{"compound": "film of Hf₅Sn₃ on Si(111), with Mg segregated at the interface", "method": "ML-r2SCAN with HSE06 band edges", "remark": "this method failed a lab check", "ΦBn [eV]": 0.4}
{"compound": "film of TaB on AlP(001)", "method": "ML-r2SCAN with HSE06 band edges", "remark": "this method failed a lab check", "ΦBn [eV]": 0.7}